At the ML-r²SCAN+rVV10 level, monoclinic Al5Ge5P8Se2 (space group Pm) shows an enthalpy of formation of -0.42 eV atom⁻¹.
At the ML-r2SCAN level, tetragonal Ag2CuGaSe4 (space group I-4) shows an enthalpy of formation of -0.29 eV atom⁻¹.
At the ML-r2SCAN level, Sb2SiSe5 (space group P21/m) shows an enthalpy of formation of -0.33 eV atom⁻¹.
According to ML-HSE06+D3, NaScSnS3 (space group Cmc21) has an enthalpy of formation of -1.41 eV atom⁻¹.